Estimates for ideal, clean interfaces

| crystal | functional | remark | interfacial work of separation [J m⁻²] |
|---|---|---|---|
| film of La (111) [Fm-3m] on Cr2O3 (0001) [R-3c] | ML-r2SCAN+rVV10 | this method failed a lab check: work of separation | 3.15 |
| Tl (0001)/Al2O3 (01−12) (corundum structure) interface | ML-r2SCAN+rVV10 | this method failed a lab check: a work of adhesion's change between two substrates | 0.5 |
| film of TiN (100) [Fm-3m] on AuSn4 (110) [Ccce] | ML-r2SCAN+rVV10 | - | 0.91 |
| film of LiF (100) [Fm-3m] on BiVO4 (010) [C2/c] | ML-r2SCAN+rVV10 | - | 0.34 |
| Pt (001)/RhSi (110) (FeSi type) interface | ML-r2SCAN+rVV10 | this method has passed no lab check, and failed one on pairs that react | 4.09 |
| film of WB (112) [I41/amd] on RuAl (100) [Pm-3m] | ML-r2SCAN+rVV10 | - | 6.13 |
| I-42d MgGeAs2(110) on Fm-3m CaO(100) | ML-r2SCAN+rVV10 | - | 0.51 |
| P63/mmc V2GaC(0001) on P-6m2 MoP(0001) | ML-r2SCAN+rVV10 | - | 5.71 |
| film of TaIrTe4 (001) [Pmn21] on Yb (111) [Fm-3m] | ML-r2SCAN+rVV10 | - | 1.57 |
| film of Ta (110) [Im-3m] on SrZn2P2 (0001) [P-3m1] | ML-r2SCAN+rVV10 | this method failed a lab check: work of separation | 2.5 |
| Fm-3m HfN(100) on Pm-3m HoHg(111) | ML-r2SCAN+rVV10 | - | 2.08 |
| film of BAsO4 (100) [I-4] on PdS (110) [P42/m] | ML-r2SCAN+rVV10 | - | 0.25 |